Surrogate-model predictions

At the ML-predicted DFT-HSE06 level, gallium on the aluminum site complexed with titanium on the aluminum site in theta-Al$_2$O$_3$ (remark: shallow levels aren't counted) shows an acceptor ionization energy (0/−) of 5.69 eV.
At the ML-estimated DFT-HSE06 level, carbon on the oxygen site complexed with an indium-site vacancy in bixbyite In$_2$O$_3$ shows a binding energy of the complex (positive if bound) for C$_{O}$ (q = +4) + V$_{In}$ (q = -1) -> (C$_{O}$-V$_{In}$) (q = +3) of 6.34 eV.
According to surrogate DFT-HSE06, lanthanum on the hafnium site complexed with a sodium interstitial in polar orthorhombic HfO$_2$ (space group Pca2$_1$, no. 29) has a binding energy of the complex (positive if bound) for neutral defects of 5.25 eV.
At the estimated DFT-HSE06 level, a tellurium substitutional complexed with a copper interstitial in Si (remark: shallow levels aren't counted) shows a (3+/2+) thermodynamic transition level above the valence band edge of 0.15 eV.
According to ML-predicted DFT-HSE06, N on O's site next to interstitial O in α-quartz SiO2 (space group P3221) (remark: shallow levels aren't counted) has a (2+/+) thermodynamic transition level above the valence band edge of 0.43 eV.
At the ML-predicted DFT-HSE06 level, S migration by the vacancy mechanism in ZrSiO4 (space group I41/amd) (zircon-type, on O's site, paired with a vacancy of O, charge 0) shows a migration barrier of 4.17 eV.
At the ML-predicted DFT-HSE06 level, Ba on C's site next to interstitial H in 4H-SiC (space group P63mc) shows a binding energy of the complex (positive if bound) for Ba$_{C}$ (q = +1) + H$_{i}$ (q = +1) -> (Ba$_{C}$-H$_{i}$) (q = +2) of 1.24 eV.
At the ML-DFT-HSE06 level, calcium on the zirconium site complexed with sulfur on the oxygen site in monoclinic ZrO$_2$ (space group P2$_1$/c, no. 14) (remark: shallow levels aren't counted) shows a (6+/4+) thermodynamic transition level above the valence band edge of 0.44 eV.
According to ML-DFT-HSE06, boron on the strontium site complexed with barium on the strontium site in antiferrodistortive SrTiO$_3$ (remark: shallow levels aren't counted) has a (2+/+) thermodynamic transition level above the valence band edge of 0.4 eV.
At the estimated DFT-HSE06 level, tantalum on the indium site complexed with titanium on the indium site in InP shows a binding energy of the complex (positive if bound) for Ta$_{In}$ (q = +1) + Ti$_{In}$ (q = 0) -> (Ta$_{In}$-Ti$_{In}$) (q = +1) of 0.18 eV.
According to estimated DFT-HSE06, gallium on the aluminum site complexed with a potassium interstitial in AlN has a binding energy of the complex (positive if bound) for Fermi level in the middle of the gap of 0.1 eV.
According to ML-DFT-HSE06, germanium on the zirconium site complexed with zinc on the hafnium site in HfZrO$_4$ (space group Pc, no. 7) (ordered alloy) has a binding energy of the complex (positive if bound) for Ge$_{Zr}$ (q = +1) + Zn$_{Hf}$ (q = +1) -> (Ge$_{Zr}$-Zn$_{Hf}$) (q = +2) of 0.45 eV.
At the surrogate DFT-r2SCAN level, diffusion of interstitial germanium in zinc blende ZnS (space group F-43m, no. 216) (q = +1) shows a migration barrier of 0.7 eV.
At the estimated DFT-HSE06 level, fluorine on the nitrogen site complexed with a copper interstitial in GaN shows a binding energy of the complex (positive if bound) for neutral defects of 1.27 eV.
At the ML-predicted DFT-HSE06 level, nitrogen on the oxygen site complexed with a copper interstitial in ZnO shows a binding energy of the complex (positive if bound) for N$_{O}$ (q = -1) + Cu$_{i}$ (q = +1) -> (N$_{O}$-Cu$_{i}$) (q = 0) of 0.97 eV.
At the estimated DFT-r2SCAN level, diffusion of interstitial chromium in bulk 2H-WSe$_2$ (space group P6$_3$/mmc, no. 194) (q = +1) shows a migration barrier of 0.85 eV.